1. ScPd4Au [Cmmm]: ML-r2SCAN ΔE_f with SOC -0.65 eV atom⁻¹
2. GdYInBS₆ [#7], T = 300 K: ML-r²SCAN+rVV10 median free path of the heat carriers 27.9 nm
3. Rb₃Sb [#225]: ML-r2SCAN electron polaron binding energy E_p 13 meV
4. KMgMn₂IrO₈ [#15], T = 300 K: ML-r²SCAN+U wave-like tunneling share of κ_L in percent 5.2
5. Zn₇HfAl₄ [#164]: ML-r2SCAN interband imaginary permittivity ε″ at 3 eV 19.3
6. Na₂HfO₃ [#12]: ML-r²SCAN+rVV10 E-modulus 174 GPa
7. Y4GeSiTe2 [P-4m2]: ML-r²SCAN+rVV10 spectral reflectance R(λ) at 633 nm 36.3 %
8. SrZn₂O₃ [#44]: ML-r2SCAN constant-volume specific heat (Cv, 298 K) 0.467 J/g·K
9. SnMnB₄ [#55]: ML-r2SCAN energy of the lowest-lying plasmon 20.9 eV
10. HfNb2B6 [P6/mmm]: ML-r2SCAN hyperbolic bandwidth 0.000 eV
11. Y₁₆TaCu₉Pd₃Rh₃ [#174]: ML-r2SCAN interband imaginary permittivity ε″ at 0.5 eV 86
12. AlIn₃Ge₆P₂ [#14]: ML-r²SCAN + spin-orbit coupling spin-splitting coefficient α_CB 0.0000 eV Å